Calculated results with some random noise added

| crystal | system | theory | remark | result |
|---|---|---|---|---|
| 3C-SiC | Te_Si–V_Si pair, q = 0 | approximate HSE06 | r2SCAN's barrier changed by +0.47 eV from the smaller supercell to the larger, so it may not be converged in the cell's size; The program warned of excitonic_instability at the lowest form or on the highest hop, so an electronic state may not be the lowest; At the highest saddle the closed shell isn't the lowest electronic state | diffusion barrier (in all three dimensions) 6.36 eV |
| monoclinic HfO2 | La_Hf substitution next to a Si_Hf substitution | approximate HSE06 | some electrons of La_Hf–Si_Hf(-3) may be the host's own; some electrons of Si_Hf(-2) may be the host's own | binding energy (positive if they attract) (La_Hf(-1) + Si_Hf(-2) → La_Hf–Si_Hf(-3)) 0.21 eV |
| α-Al2O3 | nearest-neighbour pair of a single Ga atom replacing Al and the Y_Al substitutional defect | approximate HSE06 | - | fixed-charge binding energy (q = +1) 0.04 eV |
| monoclinic ZrO2 | C on O's site next to C on O's site | approximate HSE06 | a level of C_O–C_O may be missing | binding energy for E_F pinned at mid-gap 4.52 eV |